A fitted model's guesses for possibly hypothetical materials (not calculations)

Q: What does ML-r2SCAN+U give for trigonal Cu2 O14 Sr2 Ta1 V3 (P-3m1)?
A: The me* is 11.6 mₑ.

Task: estimate the ML-r2SCAN+rVV10 result for rhombohedral Hf5 O12 Rb4 (R-3).
Answer: me* 1.00 mₑ

Q: What does ML-r2SCAN give for Ba2Mg2LiP3 (Imm2)?
A: The me* is 0.43 mₑ.

Task: estimate the ML-r2SCAN result for trigonal N4 Sc2 Zn3 (P3m1).
Answer: me* 0.78 mₑ

Q: What does ML-r2SCAN+rVV10 give for C6H4Tl2Sb2S2 (Ama2)?
A: The me* is 0.59 mₑ.

Task: estimate the ML-r2SCAN+rVV10 result for triclinic C34H26O4 (P-1).
Answer: me* 5.5 mₑ

Task: estimate the ML-r2SCAN+rVV10 result for monoclinic C14H17NO5 (P2_1).
Answer: me* 8.5 mₑ

Task: estimate the ML-r2SCAN result for Sr3CaPdO6 (R-3c).
Answer: me* 6.0 mₑ

Q: What does ML-r2SCAN give for monoclinic Lu1 Mn2 N2 O12 P2 Y1 (P2_1)?
A: The me* is 6.4 mₑ.

Q: What does ML-r2SCAN give for orthorhombic F11 In1 Zr2 (Ibam)?
A: The me* is 1.29 mₑ.

Task: estimate the ML-HSE06 with spin-orbit coupling where it matters, over all directions result for rhombohedral Cd1 In3 P1 Se4 (R3m) (carriers: electrons).
Answer: me* 0.146 mₑ

Q: What does ML-r2SCAN+rVV10 give for tetragonal Be1 Cd2 Se4 Zn1 (I-42m)?
A: The me* is 0.151 mₑ.

Task: estimate the ML-r2SCAN result for orthorhombic Na1 O4 Ti1 Yb1 (Pbcm).
Answer: me* 26.8 mₑ

Task: estimate the ML-r2SCAN+rVV10 result for cubic Ba3 Br3 P1 (I4_132).
Answer: me* 0.63 mₑ

Task: estimate the ML-r2SCAN+rVV10 result for rhombohedral C21H15KSr6 (R3).
Answer: me* 1.70 mₑ

Q: What does ML-r2SCAN give for orthorhombic F6 Ga1 Mg1 N1 O1 (Ima2)?
A: The me* is 16.0 mₑ.

Task: estimate the ML-r2SCAN+rVV10 result for monoclinic Hf1 S6 Te2 (C2/m).
Answer: me* 0.43 mₑ

Q: What does ML-r2SCAN+rVV10 give for trigonal Br6 Ca1 Na1 Y1 (P-31c)?
A: The me* is 3.3 mₑ.

Q: What does ML-r2SCAN+rVV10 give for triclinic C7H19CoN12 (P-1)?
A: The me* is 18.5 mₑ.

Q: What does ML-HSE06 with spin-orbit coupling where it matters, over all directions give for monoclinic Co2 Ge1 Na2 O6 (C2/m)?
A: The me* is 1.95 mₑ.

Task: estimate the ML-r2SCAN result for triclinic Rb4W3O7(O2)4·2H2O (P-1).
Answer: me* 22.1 mₑ

Q: What does ML-r2SCAN give for monoclinic sodium tetratitanate (C2/m)?
A: The me* is 4.3 mₑ.

Task: estimate the ML-r2SCAN+rVV10 result for orthorhombic K4 Se8 Si3 (Ccce).
Answer: me* 1.03 mₑ

Q: What does ML-r2SCAN+rVV10 give for triclinic AgBe(OH)3·3H2O (P-1)?
A: The me* is 0.56 mₑ.